Estimated by a model fitted to DFT

surrogate r2SCAN+rVV10 predicts that Ni$_{3}$Sn$_{4}$(001) on PdTe$_{2}$(0001) has a work of separation of 1.22 J/m².